Predictions of a model fitted to DFT for real and hypothetical materials:

ML-r²SCAN run on ScAlCo2 (space group I4/mmm) finished: Poisson's ratio = 0.201
ML-r²SCAN run on HfBeTe2 (space group P63/mmc) finished: Poisson's ratio = 0.216
ML-r²SCAN run on MnPd9Au2 (space group P4/mmm) finished: Poisson's ratio = 0.362
ML-r²SCAN run on Mn2RhGe2 (space group P4/mbm) finished: Poisson's ratio = 0.292
ML-r²SCAN run on Bi3YO6 (space group P21/c) finished: Poisson's ratio = 0.321
ML-r²SCAN run on LiNd₂TcO₆ (space group I4̄c2, #120) finished: Poisson's ratio = 0.300
ML-r2SCAN+U run on SrGe2TeO6 (space group P21/c) finished: Poisson's ratio = 0.258
ML-r²SCAN run on Mn₃CoB₄ (space group Pm, #6) finished: Poisson's ratio = 0.205
ML-r²SCAN run on TaRuTe₂ (space group P2/c, #13) finished: Poisson's ratio = 0.296
ML-r²SCAN run on AgAuZn₂ (space group I4̄m2, #119) finished: Poisson's ratio = 0.389
ML-r²SCAN run on FeCu4H5 (space group P4/mmm) finished: Poisson's ratio = 0.351
ML-r²SCAN run on SrYbAg₆ (space group Pmm2, #25) finished: Poisson's ratio = 0.346
ML-r²SCAN run on Ba₃La₁₉AlGa₁₀ (space group Ama2, #40) finished: Poisson's ratio = 0.287
ML-r²SCAN run on Mn₅Si₃Ni₈ (space group P6/mmm, #191) finished: Poisson's ratio = 0.261
ML-r²SCAN run on CaLaYScCu₈Pt₄ (space group Imm2, #44) finished: Poisson's ratio = 0.348
ML-r²SCAN run on Ca₅MgZn₄ (space group P4/mmm, #123) finished: Poisson's ratio = 0.232
ML-r²SCAN run on ZnNbGe5 (space group P4/mmm) finished: Poisson's ratio = 0.334
ML-r²SCAN run on Sr₂Mn₅Cr₃Ga₈Ge₆ (space group P4/mmm, #123) finished: Poisson's ratio = 0.199
ML-r²SCAN run on AlIrTi₄ (space group P2/m, #10) finished: Poisson's ratio = 0.283
ML-r2SCAN+U run on AlVWO6 (space group P42nm) finished: Poisson's ratio = 0.286
ML-r²SCAN run on Gd₃AsP₂ (space group Pc, #7) finished: Poisson's ratio = 0.225
ML-r²SCAN run on BBa₂ (space group P6₃/mmc, #194) finished: Poisson's ratio = 0.307
ML-r2SCAN+U run on Zn₂YCo₃O₈ (space group P4/mmm, #123) finished: Poisson's ratio = 0.320
ML-r²SCAN run on Hf2TiNi2Pd2As4 (space group Pm) finished: Poisson's ratio = 0.306
ML-r²SCAN run on Ti₂Cr₄Si₅ (space group Ibam, #72) finished: Poisson's ratio = 0.173
ML-r²SCAN run on Rh₂FeGe (space group I4/mmm, #139) finished: Poisson's ratio = 0.339
ML-r2SCAN+rVV10 run on Cs₄K₂Be₃Cl₁₂ (space group P1, #1) finished: Poisson's ratio = 0.294
ML-r2SCAN+U run on YbSiV4O12 (space group C2) finished: Poisson's ratio = 0.315
ML-r²SCAN run on MgZr₄AlN₂ (space group P6̄m2, #187) finished: Poisson's ratio = 0.238
ML-r2SCAN+U run on NiCo(MoO₄)₂ (space group Cm, #8) finished: Poisson's ratio = 0.318
ML-r²SCAN run on Pd4Ga3S (space group Cmmm) finished: Poisson's ratio = 0.371
ML-r²SCAN run on La₂FeGaC (space group Amm2, #38) finished: Poisson's ratio = 0.286